{"formula": "Ti₃N₄", "sg": "R3m", "case": "(101̄7) surface", "xc": "ML-PBEsol", "surface energy [J/m²]": 1.37}